At the ML-r2SCAN meta-GGA level, Li3La2PaNi3Se3O6 (Cmcm) (remark: without LO-TO splitting) shows a maximum zone-center phonon frequency (no LO-TO splitting) of 676 1/cm.
At the ML-r2SCAN meta-GGA level, Ba3PtO4 (I4/mmm) (remark: without LO-TO splitting) shows a maximum zone-center phonon frequency (no LO-TO splitting) of 581 1/cm.
According to ML-r2SCAN meta-GGA, RbGaSiO4 (P31c) (remark: without LO-TO splitting) has a maximum zone-center phonon frequency (no LO-TO splitting) of 1075 1/cm.
According to ML-r2SCAN meta-GGA, Zn3BeTe4 (P-43m) (remark: without LO-TO splitting) has a maximum zone-center phonon frequency (no LO-TO splitting) of 413 1/cm.
According to ML-r2SCAN meta-GGA, Zn2Al2O5 (R3m) (remark: without LO-TO splitting) has a maximum zone-center phonon frequency (no LO-TO splitting) of 800 1/cm.
According to ML-r2SCAN+U, CaNi2(PO4)2 (R-3) (remark: without LO-TO splitting) has a maximum zone-center phonon frequency (no LO-TO splitting) of 1150 1/cm.
At the ML-r2SCAN meta-GGA level, Ca4OF6 (Pmma) (remark: without LO-TO splitting) shows a maximum zone-center phonon frequency (no LO-TO splitting) of 487 1/cm.
At the ML-r2SCAN meta-GGA level, Pr2ZnO6 (P-31m) (remark: without LO-TO splitting) shows a maximum zone-center phonon frequency (no LO-TO splitting) of 809 1/cm.